Sr7PbTa32O88 (space group P312, trigonal) by ML-r2SCAN and HSE06 → high-frequency dielectric constant ε∞ 4.00
CuMoO3Br2 (space group P21/m, monoclinic) by ML-hybrid DFT (HSE06) → high-frequency dielectric constant ε∞ 4.79
C18H16O5S (space group Amm2, orthorhombic) by ML-DFT (r2SCAN) → r2SCAN electronic dielectric constant 2.84
InNb3O9 (space group P21, monoclinic) by ML-r2SCANh → high-frequency dielectric constant ε∞ 4.92
CaZnSiS4 (space group P31, trigonal) by ML-DFT (r2SCAN) → high-frequency dielectric constant ε∞ 4.94
Ca3InN3 (space group P21/c) by ML-DFT (r2SCAN) → high-frequency dielectric constant ε∞ 6.11
HgSnF6 (space group P-1, triclinic) by ML-DFT (r2SCAN) → r2SCAN electronic dielectric constant 2.54
CuGaSeS (space group Pmm2, orthorhombic) by ML-DFT (r2SCAN) → r2SCAN electronic dielectric constant 8.5
MnSbF4 (space group I41/amd, tetragonal) by ML-hybrid DFT (HSE06) → high-frequency dielectric constant ε∞ 4.33
ZnGa2Te4 (zinc gallium telluride) (space group I-4, tetragonal) by ML-DFT (r2SCAN) → high-frequency dielectric constant ε∞ 8.9
Dy12Ge5S28 (space group P1, triclinic) by ML-r2SCANh → high-frequency dielectric constant ε∞ 6.67
C9H12BrNO3S (space group P-1, triclinic) by ML-DFT (r2SCAN) → high-frequency dielectric constant ε∞ 2.71
KGeICl4 (space group P-1) by ML-r2SCAN and r2SCAN+rVV10 → high-frequency dielectric constant ε∞ 2.92
C7H5FN2S (space group P1, triclinic) by ML-hybrid DFT (HSE06) → high-frequency dielectric constant ε∞ 2.98
AgGaP2S6 (space group C2, monoclinic) by ML-hybrid DFT (HSE06) → high-frequency dielectric constant ε∞ 6.11
CsSbF6 (cesium hexafluoroantimonate) (space group R-3, rhombohedral) by ML-r2SCAN0 → high-frequency dielectric constant ε∞ 1.92
Cs2Rb4Be3Sn3S12 (space group P21/c) by ML-DFT (r2SCAN) → r2SCAN electronic dielectric constant 3.85
Mg4Mo2O9 (space group C2/c, monoclinic) by ML-hybrid DFT (HSE06) → high-frequency dielectric constant ε∞ 4.12
CsCrSnSe4 (space group Pm, monoclinic) by ML-hybrid DFT (HSE06) → high-frequency dielectric constant ε∞ 6.52
Ba2SrCaAs2O (space group Immm) by ML-r2SCAN and r2SCAN+rVV10 → high-frequency dielectric constant ε∞ 7.36
InPSe2S2 (space group P-1, triclinic) by ML-r2SCAN and r2SCAN+rVV10 → high-frequency dielectric constant ε∞ 5.81
LuWN3 (space group Pbcn) by ML-DFT (r2SCAN) → high-frequency dielectric constant ε∞ 6.79
Cs5NaCe2(SO4)6 (space group C2/m, monoclinic) by ML-hybrid DFT (HSE06) → high-frequency dielectric constant ε∞ 2.47
KTlSn2S3 (space group Cmmm) by ML-DFT (r2SCAN) → r2SCAN electronic dielectric constant 8.2
Sr3Fe2(PoO3)6 (space group Cm, monoclinic) by ML-hybrid DFT (HSE06) → high-frequency dielectric constant ε∞ 4.78
Mg4TeSe3 (space group Pmm2, orthorhombic) by ML-DFT (r2SCAN) → r2SCAN electronic dielectric constant 4.52
Cs5BiMo4O16 (space group C2/c) by ML-DFT (r2SCAN) → high-frequency dielectric constant ε∞ 3.10
SrNdMgTaO6 (space group Pc, monoclinic) by ML-hybrid DFT (HSE06) → high-frequency dielectric constant ε∞ 3.91
BaMgSn2S4 (space group R-3m) by ML-DFT (r2SCAN) → high-frequency dielectric constant ε∞ 8.3
Sr3Ge7Te4As8 (space group Pmm2, orthorhombic) by ML-hybrid DFT (HSE06) → high-frequency dielectric constant ε∞ 11.4
GdYZrP2O10 (space group Cc) by ML-DFT (r2SCAN) → high-frequency dielectric constant ε∞ 3.37
YMnInO5 (space group P-1, triclinic) by ML-hybrid DFT (HSE06) → high-frequency dielectric constant ε∞ 5.10